Estimates, from a fitted model

Columns: ML-estimated band gap energy [electronvolts]; ML-estimated enthalpy of formation [eV per atom]
K14Cr2N8O, 1.12 -0.45
LiB5PbO9, 4.09 -2.44
RbInBr4, 3.84 -1.40
Sm5GdNiO10, 3.65 -3.47
Ga0.98Hg0.02Sb0.95Te0.05, 0.68 -0.21
Zn3SiBeP4, 1.95 -0.42
Bi2Te0.75Se2.25, 0.26 -0.26
CuInS0.98Se1.02 (I-42d), 1.22 -0.56